Estimated by a model fitted to DFT

When the 1NN complex of a single O vacancy with the Cd_Hf substitutional defect in HfO2 [Pca21] is calculated with ML-estimated HSE06 (remark: shallow levels aren't counted), the thermodynamic charge transition level (+2/0) from the valence band is 0.83 eV.

We ran ML-estimated HSE06 on a single Al atom replacing Si with N at an interstitial site as its nearest neighbour in 3C-SiC and found that its equilibrium binding energy at the conduction band's bottom is -0.13 eV.

When the Ba_Ga-In_Ga pair in β-Ga2O3 [C2/m] is calculated with ML-predicted HSE06, the E_B (neutral) is 0.06 eV.

We ran surrogate HSE06 on a nearest-neighbor pair of zinc replacing an aluminum atom and zinc on the aluminum site in wurtzite AlN [P63mc] (remark: shallow levels aren't counted) and found that its -1/-2 level relative to the VBM is 1.76 eV.

When the C_Al-Sb_Al complex in α-Al2O3 is calculated with surrogate HSE06, the binding energy evaluated at mid-gap is 0.9 eV.

When F on O's site next to interstitial Be in alpha-quartz SiO2 is calculated with ML-HSE06, the binding energy in the neutral charge state is 1.54 eV.